Output of a DFT surrogate for possibly hypothetical materials (not first-principles results).

Q: What does ML-DFT-r2SCAN give for CrTlFe in Cmmm?
A: The elastic stiffness C13 is 40 GPa.

Q: What does ML-DFT-r2SCAN give for SmCoSb2 in Cmmm?
A: The elastic stiffness C13 is 49 GPa.

Task: estimate the ML-DFT-r2SCAN result for CuAu12Al3 in P4/mmm.
Answer: elastic stiffness C13 142 GPa

Task: estimate the ML-r²SCAN+U result for CaBiRhO5 in P2_1/c.
Answer: elastic stiffness C13 54 GPa

Task: estimate the ML-DFT-r2SCAN result for Ca2La2Y3Ir2 in Ima2.
Answer: elastic stiffness C13 27 GPa

Q: What does ML-DFT-r2SCAN give for Zr4Cd2In9Pt3 in C222_1?
A: The elastic stiffness C13 is 74 GPa.

Q: What does ML-r²SCAN+rVV10 and r²SCAN give for CuInCaTe4 in P212121?
A: The elastic stiffness C13 is 26 GPa.

Q: What does ML-DFT-r2SCAN give for TaFe2C in Pbcn?
A: The elastic stiffness C13 is 145 GPa.

Q: What does ML-DFT-r2SCAN give for TiZn2Y in P4/mmm?
A: The elastic stiffness C13 is 68 GPa.

Task: estimate the ML-DFT-r2SCAN result for SiSrRh4In2 in P-6m2.
Answer: elastic stiffness C13 72 GPa

Q: What does ML-DFT-r2SCAN give for RbAgWO4 in C2/c?
A: The elastic stiffness C13 is 25 GPa.

Q: What does ML-DFT-r2SCAN give for Ti5AlIn2Co10Rh2 in I4/mmm?
A: The elastic stiffness C13 is 132 GPa.